Output of a DFT surrogate for materials that may not exist (not first-principles results):

BeSrCaP2 [Cmc2_1], temp. 300 K
functional: ML-r2SCAN+rVV10
isotopically pure lattice thermal conductivity: 4.4 W/(m K)

CrAl2F9 [P-3m1], temp. 300 K
functional: ML-r2SCAN+U
isotopically pure lattice thermal conductivity: 12.5 W/(m K)

GaBe12GdSb4O24 [P3m1], temperature: 300
functional: ML-DFT-r2SCAN
mean lattice thermal conductivity with one isotope of each element at 300 K by the Boltzmann equation in r2SCAN: 11.1 W/(m K)

CaZrO3 (calcium zirconium oxide) [Pnma]
functional: ML-DFT-r2SCAN
mean lattice thermal conductivity with one isotope of each element at 300 K by the Boltzmann equation in r2SCAN: 4.5 W/(m K)

Ga2Zn2ZrK2S8 [C2/m], temp. 300 K
functional: ML-DFT-r2SCAN
isotopically pure lattice thermal conductivity: 1.20 W/(m K)

La4Ge3S12 [R3c], temp. 300 K
functional: ML-DFT-r2SCAN
isotopically pure lattice thermal conductivity: 0.56 W/(m K)

CsLi2N3H6 [Cmcm]
functional: ML-DFT-r2SCAN
mean lattice thermal conductivity with one isotope of each element at 300 K by the Boltzmann equation in r2SCAN: 2.06 W/(m K)

PtTmSb [F-43m], temp. 300 K
functional: ML-DFT-r2SCAN
isotopically pure lattice thermal conductivity: 7.1 W/(m K)